# Learned estimates of DFT results for known or invented materials

When amorphous Mg0.6Y0.4O1.2 on monolayer WS2 is calculated with ML-r2SCAN with hybrid band edges (remark: a learned potential made the glass; this method failed a lab check), the electron tunneling barrier is 2.9 eV.
We ran ML-r2SCAN with hybrid band edges on amorphous Sc0.9B0.1As1 on GaN (remark: a learned potential made the glass; this method failed a lab check) and found that its electron tunneling barrier is 0.8 eV.
We ran ML-r2SCAN with hybrid band edges on Si covered by Ti0.6Hf0.4O1.45N0.36 (remark: a learned potential made the glass; this method failed a lab check) and found that its electron tunneling barrier is 0.1 eV.
When GaN covered by Ti0.7Sr0.3O1.7 is calculated with ML-r2SCAN with hybrid band edges (remark: a learned potential made the glass; this method failed a lab check), the electron tunneling barrier is 1.2 eV.
We ran ML-r2SCAN with hybrid band edges on InAs covered by Ga0.8In0.2O1.29N0.14 (remark: a learned potential made the glass; this method failed a lab check) and found that its electron tunneling barrier is 0.9 eV.
When Si covered by Si0.9Al0.1N1.3 is calculated with ML-r2SCAN with hybrid band edges (remark: a learned potential made the glass; this method failed a lab check), the electron tunneling barrier is 1.6 eV.
We ran ML-r2SCAN with hybrid band edges on GaN covered by Ba2Sc2O5 (remark: a learned potential made the glass; this method failed a lab check) and found that its electron tunneling barrier is 1.5 eV.
We ran ML-r2SCAN with hybrid band edges on amorphous Hf0.9Dy0.1O1.95 on monolayer WSe2 (remark: a learned potential made the glass; this method failed a lab check; 4f levels left out) and found that its electron tunneling barrier is 1.7 eV.
When amorphous Y0.6Lu0.4O1.5 on GaAs is calculated with ML-r2SCAN with hybrid band edges (remark: a learned potential made the glass; this method failed a lab check), the electron tunneling barrier is 1.8 eV.
We ran ML-r2SCAN with hybrid band edges on monolayer WSe2 covered by Al0.5Be0.5O1.07N0.12 (remark: a learned potential made the glass; this method failed a lab check) and found that its electron tunneling barrier is 2.1 eV.
When monolayer WS2 covered by Ti0.8Si0.2O1.2 is calculated with ML-r2SCAN with hybrid band edges (remark: a learned potential made the glass; this method failed a lab check), the electron tunneling barrier is 0.8 eV.
We ran ML-r2SCAN with hybrid band edges on SiGe3 covered by Si0.7Ba0.3O1.03N0.44 (remark: a learned potential made the glass; this method failed a lab check) and found that its electron tunneling barrier is 2.6 eV.
When InGaAs2 covered by Nb0.7Ge0.3O2.35 is calculated with ML-r2SCAN with hybrid band edges, after melting in r2SCAN (remark: this method failed a lab check), the electron tunneling barrier is 1.7 eV.
When amorphous PTaO5 on InGaAs2 is calculated with ML-r2SCAN with hybrid band edges (remark: a learned potential made the glass; this method failed a lab check), the electron tunneling barrier is 2.4 eV.
We ran ML-r2SCAN with hybrid band edges on GaN covered by Ge0.6Al0.4O1.1N0.47 (remark: a learned potential made the glass; this method failed a lab check) and found that its electron tunneling barrier is 1.2 eV.
We ran ML-r2SCAN with hybrid band edges on GaN covered by Al0.7Si0.3ON0.43 (remark: a learned potential made the glass; this method failed a lab check) and found that its electron tunneling barrier is 2.6 eV.
When 4H-SiC covered by Ga0.6Zr0.4O1.7 is calculated with ML-r2SCAN with hybrid band edges (remark: a learned potential made the glass; this method failed a lab check), the electron tunneling barrier is -0.1 eV.
We ran ML-r2SCAN with hybrid band edges on amorphous Ti0.6Zn0.4O1.6 on Si (remark: a learned potential made the glass; this method failed a lab check) and found that its electron tunneling barrier is 0.4 eV.
We ran ML-r2SCAN with hybrid band edges on monolayer WSe2 covered by Sc0.6Ta0.4O1.9 (remark: a learned potential made the glass; this method failed a lab check) and found that its electron tunneling barrier is 1.1 eV.
We ran ML-r2SCAN with hybrid band edges on GaN covered by B0.5Be0.5O1.07P0.12 (remark: a learned potential made the glass; this method failed a lab check) and found that its electron tunneling barrier is 4.1 eV.
We ran ML-r2SCAN with hybrid band edges on 4H-SiC covered by SrTiO3 (remark: a learned potential made the glass; this method failed a lab check) and found that its electron tunneling barrier is 0.0 eV.
When monolayer MoSe2 covered by GaO1.29N0.14 is calculated with ML-r2SCAN with hybrid band edges (remark: a learned potential made the glass; this method failed a lab check), the electron tunneling barrier is -0.3 eV.
We ran ML-r2SCAN with hybrid band edges on amorphous Ta0.8Pr0.2O2.3 on 4H-SiC (remark: a learned potential made the glass; this method failed a lab check; 4f levels left out) and found that its electron tunneling barrier is 0.4 eV.
We ran ML-r2SCAN with hybrid band edges on amorphous Y0.7Al0.3O1.5 on GaN (remark: a learned potential made the glass; this method failed a lab check) and found that its electron tunneling barrier is 1.7 eV.